Surrogate-model predictions

Crystal & Symmetry & Case & Theory & Remark & Result \\
\hline
diamond cubic Si & - & Ag substitutional adjacent to a Bi substitutional & ML-estimated HSE06 & - & binding energy (positive if they attract) (Fermi level at mid-gap) 0.62 eV \\
sapphire (Al$_{2}$O$_{3}$) & - & Al-site Ca adjacent to Al-site Sn & estimated HSE06 & - & binding energy (positive if they attract) (between neutral defects) 5.57 eV \\
HfO$_{2}$ & P2$_{1}$/c & migration of the Be$_{\mathrm{Hf}}$–Va$_{\mathrm{Hf}}$ pair, monoclinic, net charge -6 & ML-r2SCAN & - & migration barrier 1.96 eV \\
β-Ga$_{2}$O$_{3}$ & C2/m & Ga-site Ti adjacent to a C interstitial & ML-HSE06 & shallow levels aren't counted & transition level above valence band (+3/+2) 2.01 eV \\
4H-SiC & P63mc & P on Si's site next to Sb on Si's site & ML-predicted HSE06 & - & binding energy (positive if they attract) (Fermi level at the valence band's top) -0.43 eV \\
ZrO$_{2}$ & P4$_{2}$/nmc & interstitial Mn diffusion, tetragonal, doubly positive & ML-r2SCAN & - & migration barrier 2.15 eV \\